# Surrogate-model predictions for real and hypothetical materials (not simulated directly)

compound & space group & system & functional & remark & result \\
\hline
GaAs–a-Ce0.8Si0.2O2 interface & - & - & ML-r2SCAN with hybrid band edges & a learned potential made the glass; this method failed a lab check & electron barrier 1.04 eV \\
monolayer WSe2 on TiN(100) & - & - & ML-r2SCAN+rVV10 with HSE06 band edges & this method failed a lab check & electron barrier 0.20 eV \\
Ti4Zn5Fe2Os10 intermetallic & P4/mbm, no. 127 & - & ML-r2SCAN & - & plasma frequency 2.99 eV \\
Na2PSiO5 & Cc, no. 9 & - & ML-r2SCAN+U & - & hole mass 7.3 m_e \\
molybdenum oxide MoO3 & P6_3cm, no. 185 & (10-12) facet & ML-r2SCAN+rVV10 & - & ionization potential 8.34 eV \\
rhodium vanadium oxide Rh11VO18 & Pc, no. 7 & - & ML-r2SCAN+U & - & mean electron mass 3.4 electron masses \\
hafnium aluminum carbide Hf2Al4C5 & R-3m, no. 166 & - & ML-r2SCAN, quasi-harmonic to first order & - & mean linear thermal expansion at 300 K by r2SCAN 5.8 10⁻⁶/K \\
amorphous Ge54Sn42Ga4 oxide & - & - & ML-r2SCAN+rVV10 & a learned potential made the glass & Young's modulus 81 GPa \\
Au(001)/B-terminated aluminium diboride-structured HfB2(0001) stack & - & - & ML-r2SCAN+rVV10 & this method failed a lab check & work of separation 3.01 J/m² \\
strontium calcium silicide SrCaSi & Pnma, no. 62 & substitutional N impurity at the Si site (N_Si) & ML-HSE06 & further charges may be stable & transition level above valence band (+1/0) 0.66 eV \\
Ti9C6Bi2 & Cm, no. 8 & migration of the Ti interstitial, path: the easiest & ML-r2SCAN on a learned potential's paths & - & migration barrier 1.42 eV \\
Sr6V2Zn3As3N6 & P63/mmc & - & ML-HSE06 & - & predicted band gap 0.35 eV \\
body-centered cubic Ta & - & isolated Al solute atom & ML-r2SCAN & - & heat of solution from its element -0.41 eV \\
Y3GaTe6 & Cmc21 & Y migration by the vacancy mechanism, charge: 2, path: the easiest & ML-r2SCAN+rVV10 on a learned potential's paths & - & migration barrier 1.16 eV \\
calcium titanium tin oxide CaTi2SnO6 & Pmm2, no. 25 & substitutional C impurity at the Sn site (C_Sn) & ML-DD-RSH-CAM & further charges may be stable & transition level above valence band (0/-1) 2.83 eV \\
strontium magnesium sodium antimonide Sr3Mg2Na2Sb4 & P-3m1, no. 164 & (10-10) facet, from the bulk band edges & ML-HSE06 & - & ionization potential 2.92 eV \\